amorphous Al<sub>0.55</sub>S<sub>0.24</sub>Ta<sub>0.21</sub> by ML-r2SCAN with HSE06's shift (remark: a learned potential made the glass; this method failed a lab check) -> estimated E<sub>g</sub> (Tauc) 2.33 eV
amorphous Zn<sub>0.47</sub>Ga<sub>0.24</sub>Ge<sub>0.16</sub>W<sub>0.13</sub>O<sub>1.54</sub> by ML-r2SCAN with HSE06's shift (remark: a learned potential made the glass; this method failed a lab check) -> estimated E<sub>g</sub> (Tauc) 3.79 eV
amorphous Zn<sub>0.66</sub>Sr<sub>0.18</sub>Al<sub>0.09</sub>W<sub>0.07</sub>O<sub>1.19</sub> by ML-r2SCAN with HSE06's shift (remark: a learned potential made the glass; this method failed a lab check) -> estimated E<sub>g</sub> (Tauc) 3.22 eV
amorphous silicon lithium oxynitride (Si<sub>0.84</sub>Li<sub>0.16</sub>O<sub>1.631</sub>N<sub>0.086</sub>) by ML-r2SCAN with HSE06's shift (remark: a learned potential made the glass; this method failed a lab check) -> estimated E<sub>g</sub> (Tauc) 6.81 eV
amorphous Ge52Si6Se42 by ML-r2SCAN with HSE06's shift (remark: a learned potential made the glass; this method failed a lab check) -> estimated E<sub>g</sub> (Tauc) 0.69 eV
amorphous Sb<sub>0.45</sub>Se<sub>0.23</sub>Ge<sub>0.21</sub>Si<sub>0.11</sub> by ML-r2SCAN with HSE06's shift (remark: a learned potential made the glass; this method failed a lab check) -> estimated E<sub>g</sub> (Tauc) 0.35 eV
amorphous Sc38S30Te32 by ML-r2SCAN with HSE06's shift (remark: a learned potential made the glass; this method failed a lab check) -> estimated E<sub>g</sub> (Tauc) 1.67 eV
amorphous Al76Sr20Te4 oxide by ML-r2SCAN with HSE06's shift (remark: a learned potential made the glass; this method failed a lab check) -> estimated E<sub>g</sub> (Tauc) 5.03 eV